Machine-learning estimates, not calculations

Calculations on the Va(C)–Sc(C) center in cubic diamond (C) with ML-estimated HSE06 yield a binding energy (positive if they attract) (between neutral defects) of 8.62 eV.